Estimated by a model fitted to DFT

According to ML-predicted HSE06, a complex of rhenium on the gallium site and a Zn_Ga substitution in β-Ga2O3 has a binding energy (positive if they attract) (Fermi level at the host's own trapped hole's level) of 0.38 eV. According to ML-estimated HSE06, a C interstitial paired with interstitial N in wurtzite GaN (P63mc) has a complex binding energy, C_i(0) + N_i(-1) → C_i–N_i(-1) of 2.02 eV. According to ML-HSE06, a F_S substitution next to a Be atom at an interstitial site in bulk 2H-MoS2 has a binding energy (positive if they attract) (F_S(-1) + Be_i(0) → F_S–Be_i(-1)) of 1.2 eV. According to estimated HSE06, the C_Ga-H_i complex in zinc-blende GaAs (F-43m) has an energy released by the reaction C_Ga(+1) + H_i(+1) → C_Ga–H_i(+2) of 0.73 eV. According to ML-predicted HSE06, substitutional molybdenum on the aluminum sublattice beside lanthanum replacing an aluminum atom in α-Al2O3 has a binding energy for all-neutral constituents of 0.28 eV. According to ML-predicted HSE06, substitutional gallium neighboring the vanadium interstitial in Si has a pair binding energy (Ga_Si^-1 + vanadium_i^+2 -> (Ga_Si-vanadium_i)^+1, positive = bound) of 1.1 eV. At the ML-predicted HSE06 level, a Ge_Zn substitution next to indium at a zinc site in wurtzite ZnO shows a Fermi-level-dependent binding energy at mid-gap of -0.9 eV. According to ML-HSE06, N at an interstitial site in the first coordination shell of one Y atom in place of a host Hf atom in monoclinic HfO2 (P21/c) has a fixed-charge binding energy (q = -4) of -0.35 eV. According to ML-HSE06, the nearest-neighbour configuration of C at a site normally held by O and Ca at a site normally held by Si in α-quartz SiO2 has a binding energy (positive if they attract) (C_O(+1) + Ca_Si(0) → C_O–Ca_Si(+1)) of 7.17 eV. At the ML-estimated HSE06 level, the Lu-on-La substitution as a nearest neighbour of the F-on-O substitution in hexagonal La2O3 shows a E_B (neutral) of 0.09 eV. At the ML-HSE06 level, the In_Zr-Hf_i pair in HfZrO4 (Pc) (an ordered alloy) shows a charge-conserving binding energy for In_Zr(-1) + Hf_i(+4) → In_Zr–Hf_i(+3) of 1.17 eV. According to estimated HSE06, the Zn-on-Zr substitution directly beside the C-on-O substitution in monoclinic ZrO2 (P21/c) has a binding energy (attraction positive) for C_O(+6) + Zn_Zr(-2) → C_O–Zn_Zr(+4) of 3.83 eV. According to surrogate HSE06, Zn on Ge's site next to interstitial Cl in rutile GeO2 has a complex binding energy with E_F at the valence band's top of 1.01 eV. According to ML-predicted HSE06, Si on Ti's site next to interstitial Ni in rutile TiO2 has an energy released by the reaction Si_Ti(0) + Ni_i(0) → Si_Ti–Ni_i(0) of 0.31 eV. According to surrogate HSE06, Se on C's site next to interstitial vanadium (V, which isn't a vacancy) in 3C-SiC (F-43m) has a binding energy (positive if they attract) (between neutral defects) of 0.67 eV. At the ML-HSE06 level, a Zn atom at an interstitial site beside Sn on the Zn site in InGaZnO4 (P2/m) (an ordered alloy) shows a E_B (neutral) of 0.42 eV. At the ML-HSE06 level, Zn on the Ge sublattice paired with Zn on the Ge sublattice at nearest-neighbour distance in diamond-cubic Ge (Fd-3m) shows a binding energy of the pair in charge state -2 of -0.26 eV. According to surrogate HSE06, one H atom in an interstitial position immediately neighbouring the Cl_i defect in rock-salt MgO has a reaction energy gain for Cl_i(0) + H_i(+1) → Cl_i–H_i(+1) of 0.63 eV. At the ML-predicted HSE06 level, a nearest-neighbor pair of a Sr atom occupying a B site and Be at a B site in h-BN (P63/mmc) shows a E_B (neutral) of 2.54 eV. At the surrogate HSE06 level, a complex of an Al atom occupying an In site and a Cl atom at an interstitial site in bixbyite In2O3 (Ia-3) shows a binding energy (positive if they attract) (Al_In(0) + Cl_i(+1) → Al_In–Cl_i(+1)) of 0.48 eV. At the ML-HSE06 level, an interstitial C atom as a nearest neighbour of Ga substituting for Al in wurtzite AlN shows a reaction energy gain for Ga_Al(0) + C_i(+1) → Ga_Al–C_i(+1) of 0.09 eV. At the ML-HSE06 level, the Y_B-Zn_B pair in cubic BAs (F-43m) shows a binding energy (positive if they attract) (Y_B(0) + Zn_B(-1) → Y_B–Zn_B(-1)) of -0.05 eV. At the surrogate HSE06 level, Sn substituting for C paired with a Na interstitial in C (Fd-3m) shows an association energy for Sn_C(0) + Na_i(+1) → Sn_C–Na_i(+1) of 0.03 eV. At the estimated HSE06 level, a nearest-neighbor pair of a tungsten atom occupying an indium site and antimony in place of one indium atom in zinc-blende InP (F-43m) shows a binding energy, neutral complex from neutral partners of 0.36 eV. At the surrogate HSE06 level, Ga at a site normally held by Si and interstitial Co side by side in SiGe, ordered as zinc blende (the real alloy is random) shows a binding energy, neutral complex from neutral partners of 1.44 eV. According to ML-estimated HSE06, selenium at a fluorine site next to silicon substituting for calcium in CaF2 (Fm-3m) has a binding energy with the Fermi level at the conduction band's bottom of 0.8 eV. At the surrogate HSE06 level, phosphorus on the silicon site beside beryllium on the silicon site in Si2N2O (Cmc21) shows an equilibrium binding energy at the valence band's top of 0.31 eV.